# Approximate values from a learned model for possibly hypothetical materials

- AgRuS4 (Cmmm), (111) surface plane: ML-r2SCAN work function φ 5.22 eV
- Ba2Al(PO4)2(OH) (P21/m): ML-r2SCAN predicted bandgap 5.81 eV